Approximate values from a learned model (not calculations):

ML-r2SCAN gives CuCoLaCa [Amm2] a smallest principal plasma frequency of 1.8 eV. ML-r2SCAN gives PtGaMn₂ [Cmmm] a smallest principal plasma frequency of 3.1 eV. ML-r2SCAN gives Mg₅Ti₂Ca [I4/mmm] a smallest principal plasma frequency of 2.1 eV. ML-r2SCAN predicts that Ca₂S [P6̄2m] has a smallest principal plasma frequency of 0.8 eV. ML-r2SCAN predicts that Au₂IrY₄ [C2/m] has a smallest principal plasma frequency of 2.3 eV. ML-r2SCAN predicts that Ga₆Ir₅Mg [Immm] has a smallest principal plasma frequency of 3.6 eV. ML-r2SCAN gives Rh₅AlSc₄ [P4/mmm] a smallest principal plasma frequency of 3.2 eV. ML-r2SCAN predicts that SiPdAu [Imm2] has a smallest principal plasma frequency of 4.5 eV. ML-r2SCAN gives Sc₃Tc [I4/mmm] a smallest principal plasma frequency of 2.3 eV. ML-r2SCAN predicts that ZrMn5P3 [P21/m] has a smallest principal plasma frequency of 1.5 eV. ML-r2SCAN predicts that Pd₆Ag₂Ga₈Cr₉Zr₁₂ [P4mm] has a smallest principal plasma frequency of 0.7 eV. ML-r2SCAN predicts that Ir₂NbFe [P4/mmm] has a smallest principal plasma frequency of 4.5 eV.